Machine-learning estimates, not calculations

Crystal  Theory  Remark  Result
cubic Mg2Ge(111)/monoclinic ZrSe3(001) stack  ML-estimated r²SCAN+rVV10  -  work of separation per unit area 0.9 J/m²
hexagonal Ti(0001)/B1 NaI(110) stack  ML-estimated r²SCAN+rVV10  this method failed a lab check: work of separation  work of separation per unit area 0.8 J/m²
hexagonal Ru(10-10)/hcp Tl(0001) stack  ML-estimated r²SCAN+rVV10  -  work of separation per unit area 2.6 J/m²
CaCu5-type ThIr5(10-10)/bcc Na(110) stack  ML-estimated r²SCAN+rVV10  -  work of separation per unit area 2.1 J/m²
Pd(001) on Y-ended YB2(11−21) (aluminium diboride structure)  ML-estimated r²SCAN+rVV10  this method has passed no lab check, and failed one on pairs that react  interface separation energy 3.7 J/m²
tetragonal TlAlF4(001)/tetragonal K2PdCl4(001) stack  ML-estimated r²SCAN+rVV10  -  work of separation per unit area 0.6 J/m²
Im-3m W(111) on Fm-3m YB12(100)  ML-estimated r²SCAN+rVV10  -  work of separation per unit area 5.2 J/m²
hexagonal CrSb(0001)/cubic PbS(110) stack  ML-estimated r²SCAN+rVV10  this method failed a lab check: work of separation  work of separation per unit area 1.2 J/m²
α-Al(100)/B1 KI(100) stack  ML-estimated r²SCAN+rVV10  this method failed a lab check: work of separation  work of separation per unit area 0.3 J/m²
bcc Mo(100)/cubic RuGe(100) stack  ML-estimated r²SCAN+rVV10  this method failed a lab check: work of separation  work of separation per unit area 4.3 J/m²
I4/mcm Mo5Si3(110) on Pnma NiSi(011)  ML-estimated r²SCAN+rVV10  -  work of separation per unit area 3.6 J/m²
Pm-3m RbCaF3(110) on Pnma CaZrO3(100)  ML-estimated r²SCAN+rVV10  -  work of separation per unit area 1.2 J/m²